NiLiCuAl (I-4m2); ML-r²SCAN; lightness in the CIE L*a*b* color space: 78.7
Ca$_{3}$Y$_{2}$Pt$_{4}$ (C2/m); ML-r²SCAN; estimated band gap with SOC: 0.00 eV
Sc$_{2}$GeTe (R$\bar{3}$m); ML-r²SCAN; R at λ = 550 nm: 40.9 %
amorphous Te72Nb28 oxide; ML-r2SCAN+rVV10 (remark: a learned potential made the glass); mean bond length ⟨d⟩: 1.964 Å
La$_{2}$Rh$_{4}$Sn$_{3}$Ge (P$\bar{4}$m2); ML-r²SCAN; real part of the relative permittivity at 633 nm: -1.4
amorphous Mg48Hf33La11Si8 oxide; ML-r2SCAN with HSE06's shift (remark: a learned potential made the glass; this method failed a lab check); n at 633 nm: 1.881
Li$_{2}$PbSiSe$_{2}$S$_{2}$ (C2); ML-r2SCAN with spin–orbit coupling; r2SCAN+SOC band gap: 1.56 eV
Cs$_{4}$PbU$_{3}$O$_{12}$ (Im$\bar{3}$m); ML-r²SCAN; electron DOS effective mass: 25.8 m₀
Ca6N2Po3 (R-3c); ML-r2SCAN+rVV10; effective hole mass parallel to the ab plane: 0.85 m₀
MgZnSeS (R3m); ML-r2SCAN+rVV10 and r2SCAN; largest squared thickness coupling factor: 0.75 %
Si$_{10}$H$_{13}$N$_{5}$OS (C2); ML-r2SCAN+rVV10; electron DOS effective mass: 3.4 m₀
CuRhSeS4 (Imma); ML-r²SCAN; ionic dielectric constant: 2.87